Hf₅Si₃ contact to β-Ga₂O₃(001); ML-DFT-r2SCAN; specific interfacial energy: -2.03 J m-2
Mg₃La contact to GaP(110); ML-DFT-r2SCAN; specific interfacial energy: -0.82 J m-2
LaPd₃ contact to AlGaAs₂(110); ML-DFT-r2SCAN; specific interfacial energy: 0.16 J m-2
Ni₃B contact to InP(100); ML-DFT-r2SCAN; specific interfacial energy: 0.64 J m-2
NbGa3 on InAlP2(001); ML-DFT-r2SCAN; specific interfacial energy: 0.89 J m-2
NiP contact to 4H-SiC(000-1); ML-DFT-r2SCAN; specific interfacial energy: 1.57 J m-2
Nb3Ge on CdZnTe2(110); ML-DFT-r2SCAN; specific interfacial energy: 0.92 J m-2
TiPdGe contact to GaN(000-1); ML-DFT-r2SCAN; specific interfacial energy: 0.17 J m-2
La₃Se₄ contact to Ge(100); ML-DFT-r2SCAN; specific interfacial energy: 0.74 J m-2
ZrAs contact to ZnTe(001); ML-DFT-r2SCAN; specific interfacial energy: 0.60 J m-2
Nb₃Pt contact to O-terminated diamond(110); ML-DFT-r2SCAN; specific interfacial energy: -2.58 J m-2
WIr3 on O-terminated diamond(001); ML-DFT-r2SCAN; specific interfacial energy: 0.44 J m-2